Estimated by a model fitted to DFT

Ta5Si3 (101) (I4/mcm) on a MoO2 (100) (P4_2/mnm) substrate was studied in ML-r2SCAN+rVV10, where its work of separation equals 3.2 J/m^2. Hf (10-11) (P6_3/mmc) on a LuPd (111) (Pm-3m) substrate was studied in ML-r2SCAN+rVV10, where its work of separation equals 3.13 J/m^2. Within ML-r2SCAN+rVV10, Co2MnSi (111) (Fm-3m) on a ZnSe (111)A (F-43m) substrate (remark: this method failed a lab check: work of separation) is found to have a work of separation of 1.99 J/m^2. Within ML-r2SCAN+rVV10, SrS (100) (Fm-3m) on a TlInTe2 (110) (I4/mcm) substrate is found to have a work of separation of 0.43 J/m^2. NbIr (101) (P4/mmm) on a Bi2Ru2O7 (111) (Fd-3m) substrate was studied in ML-r2SCAN+rVV10, where its work of separation equals 3.24 J/m^2. Pb3O4 (100) (Pbam) on a SrO (100) (Fm-3m) substrate was studied in ML-r2SCAN+rVV10, where its work of separation equals 0.78 J/m^2. HfO2 (001) (P4_2/nmc) on a CdAs2O6 (10-10) (P-31m) substrate was studied in ML-r2SCAN+rVV10, where its work of separation equals 1.47 J/m^2. Ta2Ni (211) (I4/mcm) on a Cr3C2 (001) (Pnma) substrate was studied in ML-r2SCAN+rVV10, where its work of separation equals 5.51 J/m^2. Li (111) (Im-3m) on a ThSe (100) (Fm-3m) substrate was studied in ML-r2SCAN+rVV10, where its work of separation equals 0.82 J/m^2. CoPt (001) (P4/mmm) on a MoSi2 (001) (I4/mmm) substrate was studied in ML-r2SCAN+rVV10, where its work of separation equals 4.4 J/m^2. Within ML-r2SCAN+rVV10, I4/mmm In(001) on C2/c Y2GeO5(10-1) (remark: this method failed a lab check: work of separation) is found to have a work of separation of 0.5 J/m^2. Pm-3m Sc3InN(110) on Pm-3m VTc(110) was studied in ML-r2SCAN+rVV10, where its work of separation equals 2.85 J/m^2.